Sc2Au2Hf (P4/mbm), Au and Hf on each other's sites, charge: 0 by ML-DFT (r2SCAN) → energy required to interchange two atoms on nearby lattice sites 1.41 eV
TaS2(0001) contact on SrSnO3(001) by ML-r2SCAN+rVV10 with HSE06 band edges (remark: this method failed a lab check) → ΦBn 1.61 eV
YAu5Ga (P4/mmm) by ML-DFT (r2SCAN) → intraband plasma frequency 5.82 eV
amorphous Si45Ge15S40 by ML-r2SCAN+rVV10 (remark: a learned potential made the glass) → Young's modulus 47.7 GPa
As2Te2O9 (R-3c) by ML-DFT (r2SCAN) → high-frequency dielectric constant ε∞ 4.63
As2SeS2 (P2_1/c), N at the Se position by ML-r2SCAN+rVV10 with HSE06 band edges (remark: further charges may be stable) → (+1/0) defect level above the top of the valence band 0.22 eV
ZnTe(110) covered by Bi(01-12) by ML-r2SCAN+rVV10 (remark: this method failed a lab check) → work of separation (WoS) 0.29 J/m2
Cs2CuS2 (Immm) by ML-r2SCAN+U → formation energy per atom -0.95 eV/atom
Sr8La3Zn4Ru3O24(1 1 0) slab (P2_1) by an ML model of the study of adsorption in HSE06+D4 (starting from r2SCAN's structures) → ΔE_ads of O (HSE06-D4) 1.98 eV
Li2CaSnTe4 (I-42m) by ML-r2SCAN+rVV10 (remark: without LO-TO splitting) → ω_max(Γ) 290 1/cm
CdCl2 (P-3m1) by ML-r2SCAN+rVV10 → G-modulus 10.9 GPa
Y3Fe8Co4Ni3 (F-43m) by ML-DFT-PBEsol → G-modulus 52 GPa